Values estimated by a neural network for materials that may not exist (not calculations).

With ML-r²SCAN shifted to the HSE06 gap, we obtain for monoclinic barium copper lead selenide (BaCu2PbSe4) (No. 5) a direct absorption at 589 nm of 21.4 per μm.
Calculations on cubic Cd12Se9SO2 (No. 215) with ML-r²SCAN+rVV10 shifted to the HSE06 gap yield a direct absorption at 589 nm of 6.2 per μm.
With ML-r²SCAN+rVV10 shifted to the HSE06 gap, we obtain for tetragonal In2CdSiAs4 (No. 121) a direct absorption at 589 nm of 8.4 per μm.
With ML-r²SCAN+U shifted to the HSE06 gap, we obtain for triclinic MnRbKSi4O10 (No. 2) a direct absorption at 589 nm of 0.0 per μm.
Calculations on monoclinic ZrCu2Se2S (No. 12) with ML-r²SCAN shifted to the HSE06 gap yield a direct absorption at 589 nm of 8.9 per μm.
With ML-r²SCAN+rVV10 shifted to the HSE06 gap, we obtain for hexagonal ZnBaPo2 (No. 194) a direct absorption at 589 nm of 10.5 per μm.
Calculations on C5H7N3O4 (P-1) with ML-r²SCAN+rVV10 shifted to the HSE06 gap yield a direct absorption at 589 nm of 0.0 per μm.
With ML-r²SCAN+rVV10 shifted to the HSE06 gap, we obtain for triclinic Na4GeSnSe6 (No. 1) a direct absorption at 589 nm of 0.0 per μm.
With ML-r²SCAN+rVV10 shifted to the HSE06 gap, we obtain for (ClF2)(PF6) (C2/c) a direct absorption at 589 nm of 0.0 per μm.
Calculations on FrRbAg2Te2 (P21) with ML-r²SCAN+rVV10 shifted to the HSE06 gap yield a direct absorption at 589 nm of 3.1 per μm.
Calculations on monoclinic C10H20Cl2GeS4 (No. 13) with ML-r²SCAN+rVV10 shifted to the HSE06 gap yield a direct absorption at 589 nm of 0.0 per μm.
With ML-r²SCAN shifted to the HSE06 gap, we obtain for monoclinic potassium barium protactinium oxide (K3Ba2PaO6) (No. 12) a direct absorption at 589 nm of 0.0 per μm.